The (11-20) surface of Hf3Mg2In3 (space group P63/mcm) was studied in an ML model of the study of adsorption in HSE06 (starting from r2SCAN's structures), where its adsorption energy of N by HSE06 equals -2.6 eV.